Crystal	Space group	System	Theory	Remark	Result
Al15Li3P6S14Se18(0001) surface	P-3m1, No. 164	from the bulk band edges	ML-r²SCAN+rVV10	-	ionization energy 5.80 eV
Al2S4Sn(130) surface	Cccm, No. 66	from the bulk band edges	ML-DFT (r2SCAN)	-	ionization energy 6.14 eV
YIr on diamond(111)	-	-	ML-r²SCAN with HSE06 band edges	this method failed a lab check	electron barrier 4.18 eV
TiN(001) in contact with Li2O(111)	-	-	ML-r²SCAN+rVV10 with HSE06 band edges	-	electron barrier 3.31 eV